Estimated by a model fitted to DFT

| formula | method | remark | work of separation [J/m²] |
|---|---|---|---|
| Ce(001)/MgWO4(010) interface | estimated r²SCAN+rVV10 | this method failed a lab check: a work of adhesion's change between two substrates | 1.97 |
| Pa-3 RuS2(100) on I-4 Cu2ZnSnS4(001) | estimated r²SCAN+rVV10 | - | 0.99 |
| tetragonal CuAlSe2(103) with a cubic SrHg(111) overlayer | estimated r²SCAN+rVV10 | this method failed a lab check: work of separation | 1.58 |
| pyrite-type PdAs2(111) with a trigonal Sb2Te(0001) overlayer | estimated r²SCAN+rVV10 | - | 1.06 |
| cubic PbS(110) with a rhombohedral B6P(10-11) overlayer | estimated r²SCAN+rVV10 | - | 1.73 |
| rhombohedral GaF3(0001) with a tetragonal TiSb2(110) overlayer | estimated r²SCAN+rVV10 | this method failed a lab check: work of separation | 1.28 |
| tetragonal InGaSb2(100) [zincblende (110)] with a CrB-type TaB(001) overlayer | estimated r²SCAN+rVV10 | this method failed a lab check: work of separation | 2.07 |
| NaCl-type NaH(100) with a trigonal BaMg2Sb2(10-11) overlayer | estimated r²SCAN+rVV10 | - | 0.39 |
| orthorhombic PbBi2S4(001) with a tetragonal BaWO4(001) overlayer | estimated r²SCAN+rVV10 | - | 0.42 |
| Co(0001) on CeO2(110) (fluorite structure) | estimated r²SCAN+rVV10 | this method failed a lab check: a work of adhesion's change between two substrates | 1.61 |
| Ru(0001) on Ga2O3(0001) (corundum structure) | estimated r²SCAN+rVV10 | this method failed a lab check: a work of adhesion's change between two substrates | 1.62 |
| tetragonal Si3Ge(112) [diamond structure (110)] with a tetragonal FePd(101) overlayer | estimated r²SCAN+rVV10 | this method failed a lab check: work of separation | 2.93 |
| Pm-3m TmAu(110) on P4/mmm MnAl(001) | estimated r²SCAN+rVV10 | - | 2.58 |
| orthorhombic BaB2Se6(001) with a bcc Nb(110) overlayer | estimated r²SCAN+rVV10 | this method failed a lab check: work of separation | 2.69 |
| tetragonal CsAuCl3(112) with a tetragonal CuGaS2(110) overlayer | estimated r²SCAN+rVV10 | - | 0.43 |
| hexagonal CuAlO2(11-20) with a body-centered tetragonal In(101) overlayer | estimated r²SCAN+rVV10 | this method failed a lab check: work of separation | 0.71 |
| tetragonal ZrH2(112) with a WC-type ZrTe(11-20) overlayer | estimated r²SCAN+rVV10 | - | 1.62 |
| tetragonal FeNi(100) with an orthorhombic ScSi(010) overlayer | estimated r²SCAN+rVV10 | - | 3.61 |
| tetragonal LaOF(101) with a hexagonal Sr(10-10) overlayer | estimated r²SCAN+rVV10 | this method failed a lab check: work of separation | 0.76 |
| fcc Pt(111) with a cubic LaPd3(110) overlayer | estimated r²SCAN+rVV10 | - | 3.48 |
| monoclinic Zn3Mo2O9(001) with an orthorhombic Y3TaO7(100) overlayer | estimated r²SCAN+rVV10 | - | 1.1 |
| I4/mcm W5Si3(110) on P-6m2 LiPd(10-10) | estimated r²SCAN+rVV10 | - | 3.62 |
| tetragonal TiAlN2(001) [rock salt (100)] with an AlB2-type YSi2(11-20) overlayer | estimated r²SCAN+rVV10 | - | 1.59 |
| orthorhombic TaNi3(010) with a rhombohedral Ni3C(11-23) overlayer | estimated r²SCAN+rVV10 | - | 4.45 |